Approximate values: calculated results with some random noise added.

The approximate r2SCAN meta-GGA prediction for the change in ΔE<sub>v</sub> and ΔE<sub>c</sub> (GaAs − Ge) of C_Ge at the GaAs/Ge(110) heterointerface (0.73·10¹⁴ at./cm²) is 0.0 eV.
Going by approximate r²SCAN with hybrid band edges, the VBO (barrier for holes from Si into Zn<sub>0.6</sub>Ti<sub>0.4</sub>O<sub>1.4</sub>) for Zn<sub>0.6</sub>Ti<sub>0.4</sub>O<sub>1.4</sub> deposited on Si (remark: a learned potential made the glass; this method failed its lab check) should be 2.85 eV.
The value we adopt for the approximate HSE06 hybrid DFT E<sub>m</sub> along [0 0 1] of interstitial Mo diffusion in rutile germania (P4<sub>2</sub>/mnm, tetragonal, charge state +2, unpaired electrons: 2) is about 2.42 eV.
Entry for the Fd-3m Gd<sub>2</sub>Sn<sub>2</sub>O<sub>7</sub>(110)/Cmc2<sub>1</sub> BaMgF<sub>4</sub>(010) heterointerface (remark: 4f levels left out): approximate r²SCAN+rVV10 with HSE06 band edges valence band lineup (Gd<sub>2</sub>Sn<sub>2</sub>O<sub>7</sub> measured from BaMgF<sub>4</sub>) = 2.1 eV.
We report the approximate HSE06 hybrid DFT interfacial segregation energy (Ge bulk reference) for Bi_Ge at the GaAs/Ge(110) heterointerface (1.46·10¹⁴ at./cm²) as 0.01 eV.
The table lists the approximate HSE06 hybrid DFT pair binding energy (Fermi level at the host's own trapped hole's level, positive = bound) for the (V<sub>Sr</sub>–V<sub>Sr</sub>) defect complex in antiferrodistortive STO (remark: sensitive to the host's soft mode; the perfect host can distort, which the reference lacks; the host may rearrange around v_Sr–v_Sr(0); the host may rearrange around v_Sr(0)) as 0.64 eV.
Using approximate HSE06 hybrid DFT, we find that the pair binding energy (neutral defects, positive = bound) for the (In<sub>Ge</sub>–In<sub>Ge</sub>) defect complex in germanium is about -0.05 eV.
The table lists the approximate PBE0 E(2−/4−) - E<sub>VBM</sub> for the (V<sub>O</sub>–V<sub>O</sub>) defect complex in ordered Hf<sub>0.5</sub>Zr<sub>0.5</sub>O<sub>2</sub> (Pc, monoclinic, alloy in an ordered configuration) as about 5.6 eV.
The entry for vacancy-mediated vanadium diffusion on the Al sublattice in aluminum records the approximate r2SCAN meta-GGA activation energy for diffusion (E<sub>a</sub>) as about 2.37 eV.
The value we adopt for the approximate r2SCAN meta-GGA interfacial segregation energy relative to bulk Si<sub>0.5</sub>Ge<sub>0.5</sub> of Li in an interfacial interstitial site of the Si<sub>0.5</sub>Ge<sub>0.5</sub>/Si(111) heterostructure (1.95·10¹⁴ at./cm²) (remark: the alloy is an ordered stand-in) is about 0.02 eV.
The approximate r2SCAN meta-GGA data give the migration barrier for 3D diffusion for interstitial B diffusion in aluminum arsenide (charge state +1) as 0.5 eV.
The approximate HSE06 hybrid DFT value of the pair binding energy (neutral defects, positive = bound) for B on Si's site next to N on O's site in α-quartz SiO2 (P3221) is about 1.57 eV.
Result for the (V<sub>Sn</sub>–In<sub>Sn</sub>) defect complex in romarchite (tin monoxide), approximate HSE06 hybrid DFT level, metastable E<sub>CBM</sub> - E(2−/3−): 0.70 eV.
